KLiMgTe2 (P3m1) by ML-DFT-r2SCAN → r2SCAN-calculated ε_inf 4.6
FeLi3Si2O7 (P21) by ML-DFT-HSE06 → high-frequency dielectric constant ε∞ 2.7
SnGe4S9 (C2) by ML-DFT-HSE06 → high-frequency dielectric constant ε∞ 6.0
LiTlZn2O4 (I-42m) by ML-DFT-HSE06 → high-frequency dielectric constant ε∞ 4.4
Ba7GeN6 (Pbcn) by ML-DFT-r2SCAN → high-frequency dielectric constant ε∞ 6.9
GaLuAsN (R3m) by ML-r²SCAN and r²SCAN+rVV10 → high-frequency dielectric constant ε∞ 10
AgMg2P2O8 (P-1) by ML-DFT-HSE06 → high-frequency dielectric constant ε∞ 3.1
Sr5Mg4Mo2O15 (Pm) by ML-DFT-r2SCAN → high-frequency dielectric constant ε∞ 4.2